Calculated results with some random noise added

[approximate HSE06] monoclinic HfO2, single W atom replacing Hf as a nearest neighbour of Zr on the Hf sublattice: transition level above valence band (+2/+1) = 2.66 eV
[approximate r2SCAN] θ-Al2O3, interstitial Br atom in the -1 charge state (remark: In r2SCAN a form with the displaced host atom further from the guest, or the host further rearranged, lies up to 0.5 eV below the lowest compact form): long-range migration barrier (along [0 1 0]) = 1.26 eV
[approximate r2SCAN] SiC (F-43m), Al migration by the vacancy mechanism, 3C, on Si's site, paired with a vacancy of Si, charge -2, unpaired electrons: 3 (remark: The lowest form has the vacancy as far from the guest as the definition allows, so they may repel, and be kept together only by the definition; If the spin changes on the way, to 1 unpaired electrons, the barrier in r2SCAN could be as low as 3.68 eV; If the spin changes on the way, to 1 unpaired electrons, the barrier in HSE06 could be as low as 3.61 eV): energy barrier for diffusion (excluding formation) (in all three dimensions) = 3.87 eV
[approximate HSE06] α-quartz SiO2, complex of S at a site normally held by O and an empty O lattice site at nearest-neighbour separation: depth of the 0/-1 level below the CBM = 0.12 eV